Surrogate-model predictions

compound & symmetry & case & functional & result \\
\hline
GaP & - & ($\mathrm{Ge_{Ga}}$–$\mathrm{Nb_{Ga}}$) defect complex & estimated HSE06 & E$_b$ for neutral pair from neutral constituents (energy released on pairing) 0.54 eV \\
AlN & - & ($\mathrm{B_{Al}}$–$\mathrm{Cl_{i}}$) defect complex & surrogate HSE06 & E$_b$ for ($\mathrm{B_{Al}}$-$\mathrm{Cl_{i}}$)$^{+}$ from $\mathrm{B_{Al}}^{0}$ + $\mathrm{Cl_{i}}^{+}$ (energy released on pairing) 1.33 eV \\
GaN & - & ($\mathrm{F_{N}}$–$\mathrm{Sr_{Ga}}$) defect complex & ML-estimated HSE06 & E$_b$ for ($\mathrm{F_{N}}$-$\mathrm{Sr_{Ga}}$)$^{+}$ from $\mathrm{F_{N}}^{2+}$ + $\mathrm{Sr_{Ga}}^{-}$ (energy released on pairing) 1.99 eV \\
α-Al$_2$O$_3$ & - & ($\mathrm{In_{Al}}$–$\mathrm{Ti_{Al}}$) defect complex & estimated HSE06 & E$_b$ for ($\mathrm{In_{Al}}$-$\mathrm{Ti_{Al}}$)$^{-}$ from $\mathrm{In_{Al}}^{0}$ + $\mathrm{Ti_{Al}}^{-}$ (energy released on pairing) 0.2 eV \\
β-SiC & - & ($\mathrm{Lu_{C}}$–$\mathrm{W_{Si}}$) defect complex & surrogate HSE06 & E$_b$ for ($\mathrm{Lu_{C}}$-$\mathrm{W_{Si}}$)$^{+}$ from $\mathrm{Lu_{C}}^{0}$ + $\mathrm{W_{Si}}^{+}$ (energy released on pairing) 2.08 eV \\
ZnO & - & ($\mathrm{Ag_{Zn}}$–$\mathrm{Te_{O}}$) defect complex & ML-predicted HSE06 & E$_b$ for ($\mathrm{Ag_{Zn}}$-$\mathrm{Te_{O}}$)$^{-}$ from $\mathrm{Ag_{Zn}}^{-}$ + $\mathrm{Te_{O}}^{0}$ (energy released on pairing) 0.33 eV \\
Si & - & ($\mathrm{Sb_{Si}}$–$\mathrm{Sr_{Si}}$) defect complex & ML-HSE06 & E$_b$ for neutral pair from neutral constituents (energy released on pairing) 1.09 eV \\
monoclinic ordered Hf$_{0.5}$Zr$_{0.5}$O$_2$ & Pc, monoclinic & ($\mathrm{La_{Hf}}$–$\mathrm{Cr_{i}}$) defect complex, an ordered alloy & ML-HSE06 & E$_b$ for ($\mathrm{La_{Hf}}$-$\mathrm{Cr_{i}}$)$^{3-}$ from $\mathrm{La_{Hf}}^{-}$ + $\mathrm{Cr_{i}}^{2-}$ (energy released on pairing) 0.1 eV \\